Estimates for ideal, clean interfaces

estimated r2SCAN+rVV10 gives the Cr3Si(100) (Pm-3n)/NbIr3(100) (Pm-3m) interface a work of interfacial separation of 5.22 J m-2. estimated r2SCAN+rVV10 predicts that the MnAs(10-11) (P63/mmc)/MoS2(0001) (R3m) interface (remark: this method failed a lab check: work of separation) has a work of interfacial separation of 0.55 J m-2. estimated r2SCAN+rVV10 gives the VRh3(110) (Pm-3m)/Pt(110) (Fm-3m) interface a work of interfacial separation of 6.06 J m-2. estimated r2SCAN+rVV10 predicts that the VIr3(111) (Pm-3m)/NdZn(110) (Pm-3m) interface has a work of interfacial separation of 3.58 J m-2.